Predictions of a model fitted to DFT for known or invented materials (not first-principles results)

When the (023) Au5Os3Re3Ru3Ti3 surface in Cmcm is calculated with ML-DFT-r2SCAN, the workfunction is 4.83 eV.
When the (001) Co3Rh surface in C2/m is calculated with ML-DFT-r2SCAN, the workfunction is 4.55 eV.